Learned estimates of DFT results for known or invented materials:

crystal  symmetry  method  conduction-band effective mass along c [mₑ]
RbZnGaF6  Imma  ML-r²SCAN  0.54
ZnPdO3  Cmcm  ML-r²SCAN  1.13
PbInGaF6  P312  ML-r²SCAN  0.77
KGdOSe  Pca21  ML-r²SCAN  1.86
FeV(BO3)2  R32  ML-r2SCAN+U  13.7
CuGa3O6  P-42m  ML-r²SCAN  7.9
Sb18H13F2Cl  C2  ML-r2SCAN+rVV10  0.70
La3NbO7  P-1  ML-r²SCAN  2.15
diniobium pentoxide  Cmcm  ML-r²SCAN  3.0
K2Na5Mg5Ag3Cl20  Imma  ML-r2SCAN+rVV10  0.46
Ra2CdAs2  Cmc2_1  ML-r2SCAN+rVV10  0.121
LaLiTe2  P-42_1m  ML-r2SCAN+rVV10  0.66
Na3Tl2I5  P6_3/mcm  ML-r2SCAN+rVV10  0.66
TlTcI2Br8  C2/m  ML-r2SCAN+rVV10  0.98
CsAgCrO4  P31c  ML-r²SCAN  21.2
HfHTeBr  R3m  ML-r2SCAN+rVV10  0.68
Fr2Pd3USe6  Fmmm  ML-r2SCAN+rVV10  1.36
Na4HfO4  Cmcm  ML-r²SCAN  0.52
B3N3H3Cl3  Pnma  ML-r2SCAN+rVV10  1.06
AgGeF6  R-3  ML-r²SCAN  9.3
HgSnGeO5  C2/c  ML-r²SCAN  0.249
Cs3P2Br9  P-3m1  ML-r2SCAN+rVV10  0.51
VH4TiOCl3  Pma2  ML-r2SCAN+rVV10  4.0
Tl3As2Br9  P-3m1  ML-r2SCAN+rVV10  0.44